These calculated values have been blurred a little, so none is exact

Q: What does approximate HSE06 give for a carbon atom occupying a gallium lattice site neighboring a lithium atom occupying a gallium lattice site (C_Ga–Li_Ga) in α-gallium(III) nitride?
A: The binding energy (positive if they attract) (between neutral defects) is 4.58 eV.

Task: estimate the approximate HSE06 result for a tin atom occupying an indium lattice site neighboring an indium vacancy defect (Sn_In–v_In) in monoclinic IGZO (P2/m, monoclinic) (alloy in an ordered configuration) (remark: the host may rearrange around Sn_In–v_In(+1); the host may rearrange around v_In(0)).
Answer: binding energy (positive if they attract) (Sn_In(+1) + v_In(0) → Sn_In–v_In(+1)) 0.39 eV

Task: estimate the approximate HSE06 result for C on O's site next to Zn on Al's site in α-Al2O3 (R-3c).
Answer: binding energy (positive if they attract) (between neutral defects) 2.64 eV

Task: estimate the approximate HSE06 result for a boron atom occupying a silicon lattice site neighboring a boron atom occupying a silicon lattice site (B_Si–B_Si) in 4H-silicon carbide.
Answer: binding energy (positive if they attract) (B_Si(-1) + B_Si(-1) → B_Si–B_Si(-2)) -0.9 eV

Q: What does approximate HSE06 give for a boron atom occupying a silicon lattice site neighboring an interstitial hydrogen atom (B_Si–H_i) in orthorhombic disilicon dinitride oxide (Cmc2_1, orthorhombic)?
A: The binding energy (positive if they attract) (Fermi level at mid-gap) is 1.3 eV.

Q: What does approximate HSE06 give for a magnesium vacancy defect neighboring an interstitial hydrogen atom (v_Mg–H_i) in rock-salt magnesia?
A: The binding energy (positive if they attract) (v_Mg(-1) + H_i(+1) → v_Mg–H_i(0)) is 3 eV.

Task: estimate the approximate HSE06 result for a titanium atom occupying a hafnium lattice site neighboring an oxygen vacancy defect (Ti_Hf–v_O) in monoclinic hafnia (P2_1/c, monoclinic).
Answer: binding energy (positive if they attract) (Ti_Hf(-1) + v_O(+1) → Ti_Hf–v_O(0)) 0.42 eV

Q: What does approximate HSE06 give for a phosphorus atom occupying a germanium lattice site neighboring an interstitial oxygen atom (P_Ge–O_i) in zinc-blende Si0.5Ge0.5 (alloy in an ordered configuration)?
A: The binding energy (positive if they attract) (between neutral defects) is 0.87 eV.

Task: estimate the approximate HSE06 result for an interstitial hydrogen atom neighboring an oxygen self-interstitial (H_i–O_i) in bixbyite indium(III) oxide (Ia-3, cubic).
Answer: binding energy (positive if they attract) (H_i(+1) + O_i(-2) → H_i–O_i(-1)) 1.16 eV

Task: estimate the approximate HSE06 result for a carbon atom occupying an oxygen lattice site neighboring a magnesium atom occupying a zirconium lattice site (C_O–Mg_Zr) in monoclinic zirconium dioxide (remark: C_O(+6) may not be converged).
Answer: binding energy (positive if they attract) (C_O(+6) + Mg_Zr(-2) → C_O–Mg_Zr(+4)) 3.56 eV

Task: estimate the approximate HSE06 result for a lanthanum atom occupying a zirconium lattice site neighboring a titanium atom occupying a hafnium lattice site (La_Zr–Ti_Hf) in monoclinic ordered Hf0.5Zr0.5O2 (Pc, monoclinic) (alloy in an ordered configuration).
Answer: binding energy (positive if they attract) (Fermi level at mid-gap) 0.15 eV

Task: estimate the approximate HSE06 result for Re on W's site next to a vacancy of W in 2H-WSe2 (P63/mmc) (remark: the donor level of Re_W is probably too deep).
Answer: binding energy (positive if they attract) (Re_W(0) + v_W(-2) → Re_W–v_W(-2)) 1.66 eV

Q: What does approximate HSE06 give for substitutional germanium neighboring substitutional nitrogen (Ge_Si–N_Si) in silicon-I?
A: The binding energy (positive if they attract) (Fermi level at the valence band's top) is 0.18 eV.

Task: estimate the approximate HSE06 result for antisite phosphorus on the indium sublattice neighboring antisite phosphorus on the indium sublattice (P_In–P_In) in ZB indium(III) phosphide.
Answer: binding energy (positive if they attract) (P_In(+1) + P_In(+1) → P_In–P_In(+2)) 1.18 eV

Q: What does approximate HSE06 give for antisite silicon on the hafnium sublattice neighboring antisite silicon on the hafnium sublattice (Si_Hf–Si_Hf) in hafnon (hafnium orthosilicate)?
A: The binding energy (positive if they attract) (Si_Hf(0) + Si_Hf(0) → Si_Hf–Si_Hf(0)) is 0.66 eV.

Task: estimate the approximate HSE06 result for a beryllium atom occupying a gallium lattice site neighboring a gallium self-interstitial (Be_Ga–Ga_i) in monoclinic gallium(III) oxide (remark: Be_Ga–Ga_i(+2) has rearranged away from the named sites).
Answer: binding energy (positive if they attract) (between neutral defects) 4.73 eV